Estimated by a model fitted to DFT

surrogate r2SCAN+rVV10 predicts that Pm3̄m Cu₃Au(111) on a R3̄m PtTe(0001) substrate has a W_sep of 1.3 J m⁻².
surrogate r2SCAN+rVV10 gives P6/mmm YB₂(112̄0) on a Pnma LaGaO₃(100) substrate (remark: this method failed a lab check: work of separation) a W_sep of 3 J m⁻².
surrogate r2SCAN+rVV10 predicts that P6₃/mmc Cr₂AlC(101̄0) on an I4/mcm Co₂B(211) substrate has a W_sep of 2.7 J m⁻².
surrogate r2SCAN+rVV10 predicts that Pa3̄ RuS₂(100) on a R3̄c Al₂O₃(112̄3) substrate has a W_sep of 0.7 J m⁻².
surrogate r2SCAN+rVV10 gives I4/m Nb₅Te₄(110) on a Fm3̄m PaN(100) substrate a W_sep of 1.5 J m⁻².
surrogate r2SCAN+rVV10 gives Pm3̄m Ca₃SnO(110) on a Pna2₁ ZnSiN₂(010) substrate a W_sep of 1.3 J m⁻².
surrogate r2SCAN+rVV10 predicts that P6₃/mmc Be(0001) on a C2/c BiVO₄(110) substrate (remark: this method failed a lab check: work of separation) has a W_sep of 1 J m⁻².
surrogate r2SCAN+rVV10 predicts that P6̄m2 MoP(0001) on a P6₃/mmc Ti₂InN(0001) substrate has a W_sep of 5.2 J m⁻².